ML-r²SCAN+rVV10 predicts that CaGe10H10Pb4N4O2 [P-1] has a hole mass of 0.79 m_e.

ML-r²SCAN+rVV10 gives the (001) SiSe3 surface [Pnma] a surface energy of 0.14 J/m².

ML-r²SCAN+U and HSE06 gives ScTiB2SbO9 [R3c] a static dielectric constant of 13.9.

ML-r²SCAN on a learned potential's paths gives oxygen vacancy (v_O) diffusion in cesium monouranate (Cs2UO4) [I4/mmm] (ion charge: -2, path: the easiest) a migration barrier of 0.74 eV.